Estimates, from a fitted model

Columns: ML-estimated thermal conductivity [W/(cm K)]; ML-estimated incompressibility [GPa]; ML-estimated highest zone-center phonon frequency [cm⁻¹]; ML-estimated formation enthalpy [eV/atom]
SrH4SeO6 | 0.011 36.3 2451 -1.47
SnP7Pt3 | 0.12 162 481 -0.54
Hf5AgTe3 (space group P63/mcm, no. 193) | 0.040 96 203 -0.67
Na5Ga3O7 | 0.047 67 702 -2.08
RbTaSe6 | 0.0070 17.2 303 -0.71
As0.45Cd3P1.55 | 0.018 63 301 -0.21
Tb2GePtS7 | 0.017 67 411 -1.30
RbBa3Fe2F13 | 0.016 43.1 576 -3.42
Cr2Ag2B2O7 | 0.024 136 1230 -2.00
Si3As3P7 | 0.09 46.8 531 -0.17
TbNd3Zr3TiO14 | 0.013 167 790 -3.73
Mg2Ge0.26Si0.74 | 0.040 54 285 -0.27
Cd6SeS5 | 0.051 59 298 -0.77
ZrCl3Br0.1 | 0.025 16.0 368 -1.99
Ba2Rb4CdBr10 | 0.0043 16.5 173 -2.08
KLa3SiS7 | 0.010 53 540 -2.03
barium zirconium selenide | 0.0079 61 258 -1.89
S3SrTa | 0.045 64 391 -1.71
Tl9PrO6 | 0.008 30.1 430 -1.07
OsAu2As2 | 0.10 137 252 -0.01
Rb0.98Na0.02I (space group Fm-3m, no. 225) | 0.016 11.3 86.6 -1.71
Ag2MnSe2O6 | 0.009 58 762 -1.00
Bi3O4F | 0.012 51 620 -1.48
Ga1.3Ag0.7S2.9 | 0.013 46.4 391 -0.71